Estimates, from a fitted model

Columns: ML-estimated forbidden gap [electron-volts]; ML-estimated low-frequency dielectric constant; ML-estimated thermal conductivity [W/(m K)]; ML-estimated Debye characteristic temperature [K]
Rb6GaSb3 | 0.76, 11.2, 0.59, 134
KSmSiS4 | 3.44, 10.9, 1.19, 239
TbNiFe5O10 | 1.79, 17.9, 4.75, 521
NaTlS2 | 2.09, 15.3, 1.00, 190
Tl0.8In0.93Sn0.07Se2 | 1.70, 25.4, 0.475, 151
Sn0.9Si0.1S | 1.37, 28.2, 0.83, 217
Li4.51Ga0.49TeO6 | 4.70, 10.7, 2.55, 570
CsTm2BiSe5 | 1.26, 21.8, 0.63, 185
Cs0.75Rb0.25SmGeSe4 | 2.23, 11.3, 0.69, 165
CsAlCdHg3Te6 | 1.21, 13.9, 0.292, 129
ScAg7Ge3S11 | 2.01, 10.4, 0.284, 216
Sr2Ga2Se5 | 2.44, 11.6, 0.84, 224
KGdSe2 | 3.10, 11.7, 2.30, 226
CdAgPS4 | 2.71, 10.1, 0.86, 228
Pb0.8Sr0.2S | 1.19, 84, 0.93, 211
Ca2Gd3Sb3O14 | 4.67, 17.7, 2.07, 468